# Predictions of a model fitted to DFT for known or invented materials (not calculations)

hexagonal hafnium gallium phosphide Hf2GaP (space group P6_3/mmc, no. 194) / an ML model of the bands' velocities (r2SCAN, with PBEsol's spin-orbit correction) / plasma energy in r2SCAN 3.49 eV
amorphous Si0.6B0.4O0.65N0.77 / ML-r2SCAN+rVV10 (remark: a learned potential made the glass) / density 2.42 g/cm³